- Na$_{10}$Sr$_{2}$Nb$_{2}$AsP$_{7}$ (Cc): ML-DFT (r2SCAN) compression modulus 34.8 GPa
- GaTiRhIn (P4mm): ML-DFT (r2SCAN) compression modulus 124 GPa
- Hf$_{5}$Sc$_{6}$ (Cmmm): ML-DFT (r2SCAN) compression modulus 75 GPa
- Ag3Ru7O12 (P63/mcm): ML-r²SCAN+U compression modulus 155 GPa
- LaPrFe$_{4}$Co$_{4}$B$_{4}$O$_{4}$ (P4/mmm): ML-DFT (r2SCAN) compression modulus 179 GPa
- BaSrNiP$_{2}$ (P6/mmm): ML-DFT (r2SCAN) compression modulus 62 GPa
- Ce$_{6}$YP$_{2}$Se$_{3}$ (C2/m): ML-r²SCAN+rVV10 compression modulus 64 GPa
- MnZrV4O12 (C2): ML-r²SCAN+U compression modulus 58 GPa
- MgBiF5 (Ibca): ML-DFT (r2SCAN) compression modulus 70 GPa
- CaNb$_{5}$Zn$_{3}$Mo$_{4}$Pd$_{6}$ (Pmmm): ML-DFT (r2SCAN) compression modulus 160 GPa
- CaYSeNbO$_{6}$ (Pc): ML-DFT (r2SCAN) compression modulus 102 GPa
- Te10Au3Se5Cl2 (Imm2): ML-DFT (r2SCAN) compression modulus 21.5 GPa